Estimated by a model fitted to DFT

We ran surrogate r2SCAN+rVV10 on the TaO2 (101)/PtCoO2 (0001) interface and found that its work of separation is 4.96 J/m².